formula & space group & system & functional & E_vac − E_VBM [eV] \\
\hline
V2RaO6 & Pnma & (001)-oriented surface, from the bulk band edges & ML-r2SCAN & 6.99 \\